Please note that all values here are machine-learned estimates of the indicated method's results, not actual calculations or measurements. Some random noise has been added.

ML-HSE06 | substitutional Bi on the Sr site immediately neighbouring the Nb_Sr substitutional defect in SrTiO3 (I4/mcm) | complex binding energy (sum of the two neutral formation energies minus that of the neutral pair) | about 0.25 eV
With ML-HSE06, the neutral-pair binding energy for a single B atom replacing La immediately neighbouring the Cr_i defect in rhombohedral LaAlO3 is 3.59 eV.
Note that the ML-HSE06 interstitial trapping energy for interstitial N trapped by a monovacancy with two Bi substituted in its first shell in Si (remark: all defects neutral) is 2.7 eV.
The short answer is that the ML-r2SCAN work of separation for Sn(100) bonded to Ti-ended Mn5Si3-type Ti5Si3(0001) with an amount of F equivalent to 0.56 ML in between (remark: not checked against measurements) is 0.6 J/m2.
The ML-r2SCAN+rVV10 work of separation (relaxed separated slabs minus the joined interface, per unit area, with the impurity on its preferred side) for TiN(001) on rock salt-type TaN(001) with an amount of Si equivalent to 1/3 ML trapped beneath the film (remark: this method has passed no lab check, and failed one on pairs that react) is 2.1 J/m2.
Based on ML-r2SCAN, the interface segregation energy (lowest-energy interface site minus semiconductor bulk site) for an interstitial Hf atom located at the Si(111)/Pd boundary (remark: an idealized interface) is estimated at about -2.1 eV.
The short answer is that the ML-HSE06 association energy (energy released on pairing, with all species neutral) for a defect pair in SiGe with a single Zn atom replacing Ge next to the Na interstitial is about 1.31 eV.
According to ML-HSE06, the binding energy (neutral pair relative to its separate neutral parts, positive if bound) for a complex of a single S atom replacing O and Si occupying one O site at nearest-neighbour separation in ZrO2 equals 0.3 eV.
For reference, the ML-r2SCAN interfacial segregation energy for Li at an interstitial site where V3Ge meets Si(110) (remark: an idealized interface) is -0.8 eV.
Within the ML-r2SCAN approximation, the minimum segregation energy (interface minus semiconductor interior, at the most favourable site) for Ga on a host lattice site at an interface site in the Ta (bcc)/Ge(111) stack (remark: an idealized interface) takes the value 0.07 eV.
[ML-HSE06] The binding energy (cost of moving the two defects far apart, all species neutral) for one Y atom in place of a host Si atom with a single H atom replacing Si as its nearest neighbour in SiGe, ordered as zinc blende (the real alloy is random) is 2.5 eV.
System: MoS2 (P63/mmc) with Se at a site normally held by S sitting right next to the Ti interstitial (remark: all defects neutral); functional: ML-HSE06; defect-pair binding energy: about 0.40 eV.
In the ML-HSE06 description of Si containing the Ru-on-Si substitution and Sb at a site normally held by Si as nearest neighbours, the neutral-state binding energy is 1.45 eV.
We report the ML-HSE06 defect-pair binding energy (all species neutral, positive for attraction) for a complex of substitutional Sb on the O site and an interstitial Sc atom at nearest-neighbour separation in LaAlO3 (R-3c) as 4.4 eV.
Density functional theory with ML-HSE06 puts the pair stabilization energy (energy saved by combining two neutral defects into a neutral complex) for the F_i defect and substitutional Cu on the Si site on neighbouring sites in SiGe, ordered as zinc blende (the real alloy is random) at 1.1 eV.
The value we adopt for the ML-HSE06 pair binding energy (energy of the isolated neutral defects minus that of the neutral pair) of the nearest-neighbour pair of S at a site normally held by Ge and F substituting for Ge in SiGe (F-43m) is 2.0 eV.
